Surrogate-model predictions

When the V_Hf-Mg_Zr associate in ordered Hf₀.₅Zr₀.₅O₂ in No. 7 (chemically ordered alloy) is calculated with ML-HSE06, the binding energy (positive if they attract) (Mg_Zr(-2) + v_Hf(-1) → Mg_Zr–v_Hf(-3)) is 0.22 eV. We ran ML-HSE06 on the Sn_Si-Ba_Si associate in c-Si and found that its binding energy (positive if they attract) (between neutral defects) is 0.47 eV. We ran ML-estimated HSE06 on V_P-mediated F_P diffusion in zincblende GaP (q=+3) and found that its migration barrier is 2.49 eV. When V_O-mediated S_O diffusion in wurtzite BeO (q=+2) is calculated with estimated r²SCAN, the migration barrier is 2.9 eV. We ran estimated HSE06 on the Sn_Sc-Cd_Sc associate in cubic Sc₂O₃ in No. 206 (remark: shallow levels aren't counted) and found that its transition level above valence band (+2/+1) is 0.42 eV. We ran ML-estimated HSE06 on Sr on Ga's site next to a vacancy of Ga in beta-Ga2O3 in C2/m and found that its binding energy (positive if they attract) (Sr_Ga(-1) + v_Ga(-1) → Sr_Ga–v_Ga(-2)) is 0.59 eV. When interstitial Cu next to interstitial K in alpha-quartz SiO2 in P3221 is calculated with surrogate HSE06 (remark: shallow levels aren't counted), the transition level above valence band (0/-2) is 7.54 eV. When the Sc_Ga-Na_Ga associate in GaSb-I is calculated with surrogate HSE06 (remark: shallow levels aren't counted), the transition level above valence band (0/-1) is 0.09 eV. We ran ML-estimated HSE06 on the V_Si-Sn_C associate in 4H-SiC in No. 186 and found that its binding energy (positive if they attract) (Sn_C(+1) + v_Si(0) → Sn_C–v_Si(+1)) is 4.69 eV. When V_N-mediated Ni_N diffusion in rocksalt TiN is calculated with estimated r²SCAN, the migration barrier is 3.34 eV. We ran estimated HSE06 on the Liᵢ-Ti_Ga associate in wurtzite GaN and found that its binding energy (positive if they attract) (Ti_Ga(0) + Li_i(+1) → Ti_Ga–Li_i(+1)) is 0.16 eV. We ran ML-predicted HSE06 on interstitial As diffusion in diamond-cubic C (q=+1) and found that its migration barrier is 4.58 eV. We ran ML-predicted HSE06 on the Oᵢ-F_Ge associate in zincblende Si₀.₅Ge₀.₅ (chemically ordered alloy) and found that its binding energy (positive if they attract) (F_Ge(+1) + O_i(0) → F_Ge–O_i(+1)) is 1.38 eV. We ran ML-predicted HSE06 on the Zn_Sn-C_O associate in rutile SnO₂ in No. 136 (remark: shallow levels aren't counted) and found that its transition level above valence band (+2/0) is 2.48 eV. When interstitial Fe diffusion in zincblende ZnSe (q=+3) is calculated with ML-r²SCAN, the migration barrier is 0.89 eV. When Na on Ce's site next to Zn on Ce's site in ceria (CeO2) in Fm-3m is calculated with estimated HSE06 (remark: shallow levels aren't counted), the transition level above valence band (-4/-5) is 1.82 eV.